Estimated by a model fitted to DFT

surrogate r2SCAN+rVV10 run on titanium trialuminide (001) [I4/mmm] with an indium bismuthide (001) [P4/nmm] overlayer finished: work per unit area to separate the interface into two free surfaces = 1.4 J m⁻²
surrogate r2SCAN+rVV10 run on I-4 ZnGa2S4(100) on P-31m SrSb2O6(10-12) finished: work per unit area to separate the interface into two free surfaces = 1 J m⁻²
surrogate r2SCAN+rVV10 run on Zr₃O (0001) [R3̄c] with a BaMoO₃ (110) [Pm3̄m] overlayer finished: work per unit area to separate the interface into two free surfaces = 3.2 J m⁻²
surrogate r2SCAN+rVV10 run on Pnma SrSnO3(010) on Pnma CsPbBr3(010) finished: work per unit area to separate the interface into two free surfaces = 1.1 J m⁻²
surrogate r2SCAN+rVV10 run on Pm-3m Pd3Sn(110) on Fm-3m Xe(100) (remark: this method failed a lab check: work of separation) finished: work per unit area to separate the interface into two free surfaces = 0.4 J m⁻²
surrogate r2SCAN+rVV10 run on magnesium fluoride (100) [P4₂/mnm] with a Pt₆Si₅ (001) [P2₁/m] overlayer (remark: this method failed a lab check: work of separation) finished: work per unit area to separate the interface into two free surfaces = 0.4 J m⁻²
surrogate r2SCAN+rVV10 run on platinum (111) [Fm3̄m] with a FeNi₃ (100) [Pm3̄m] overlayer finished: work per unit area to separate the interface into two free surfaces = 5.3 J m⁻²
surrogate r2SCAN+rVV10 run on lanthanum oxide (0001) [P3̄m1] with a HoHg (111) [Pm3̄m] overlayer (remark: this method failed a lab check: work of separation) finished: work per unit area to separate the interface into two free surfaces = 1.4 J m⁻²
surrogate r2SCAN+rVV10 run on ruthenium diarsenide (010) [Pnnm] with a Hf₃Te₂ (001) [I4/mmm] overlayer (remark: this method failed a lab check: work of separation) finished: work per unit area to separate the interface into two free surfaces = 0.4 J m⁻²
surrogate r2SCAN+rVV10 run on dimolybdenum boride (101) [I4/mcm] with a hafnium monosilicide (001) [Pnma] overlayer finished: work per unit area to separate the interface into two free surfaces = 3.8 J m⁻²
surrogate r2SCAN+rVV10 run on Pnma SrRuO3(010) on Cmc21 Cs2Se3(010) (remark: this method failed a lab check: work of separation) finished: work per unit area to separate the interface into two free surfaces = 1 J m⁻²
surrogate r2SCAN+rVV10 run on ruthenium (0001) [P6₃/mmc] with a LaCu₂ (101̄0) [P6/mmm] overlayer finished: work per unit area to separate the interface into two free surfaces = 3.5 J m⁻²
surrogate r2SCAN+rVV10 run on Ca(001) on Sn-ended Zr2SnC(0001) (211 MAX structure) (remark: this method has passed no lab check, and failed one on pairs that react) finished: reversible work per unit area to separate the interface into two free surfaces = 2.3 J m⁻²
surrogate r2SCAN+rVV10 run on palladium diarsenide (100) [Pa3̄] with a titanium(III) oxide (0001) [R3̄c] overlayer finished: work per unit area to separate the interface into two free surfaces = 2.1 J m⁻²
surrogate r2SCAN+rVV10 run on Im-3m Nb(110) on Fm-3m SnTe(100) (remark: this method failed a lab check: work of separation) finished: work per unit area to separate the interface into two free surfaces = 2.7 J m⁻²
surrogate r2SCAN+rVV10 run on Fm-3m SrO(100) on F-43m ScAuSn(110) finished: work per unit area to separate the interface into two free surfaces = 1 J m⁻²
surrogate r2SCAN+rVV10 run on I4/mcm Ta2Si(101) on Fm-3m LaS(100) finished: work per unit area to separate the interface into two free surfaces = 2.2 J m⁻²
surrogate r2SCAN+rVV10 run on platinum manganese (101) [P4/mmm] with an iron palladium (101) [P4/mmm] overlayer finished: work per unit area to separate the interface into two free surfaces = 3.7 J m⁻²
surrogate r2SCAN+rVV10 run on CuRhO₂ (101̄4) [R3̄m] with a nickel germanide (101) [Pnma] overlayer (remark: this method failed a lab check: work of separation) finished: work per unit area to separate the interface into two free surfaces = 2.3 J m⁻²
surrogate r2SCAN+rVV10 run on copper aluminum diselenide (103) [I4̄2d] with a copper indium diselenide (103) [I4̄2d] overlayer finished: work per unit area to separate the interface into two free surfaces = 1.3 J m⁻²
surrogate r2SCAN+rVV10 run on cuprous oxide (111) [Pn3̄m] with a BaAg₅ (0001) [P6/mmm] overlayer (remark: this method failed a lab check: work of separation) finished: work per unit area to separate the interface into two free surfaces = 2 J m⁻²
surrogate r2SCAN+rVV10 run on P63/mmc Mg(0001) on R-3m NaScO2(10-14) (remark: this method failed a lab check: work of separation) finished: work per unit area to separate the interface into two free surfaces = 0.4 J m⁻²
surrogate r2SCAN+rVV10 run on Cu₂CdSiTe₄ (103) [I4̄2m] with a Ti₅Al₂C₃ (0001) [R3̄m] overlayer (remark: this method failed a lab check: work of separation) finished: work per unit area to separate the interface into two free surfaces = 2.8 J m⁻²
surrogate r2SCAN+rVV10 run on lithium (110) coating on rhenium trioxide-structured rhenium trioxide (110) (remark: this method has passed no lab check, and failed one on pairs that react) finished: reversible work per unit area to separate the interface into two free surfaces = 2.5 J m⁻²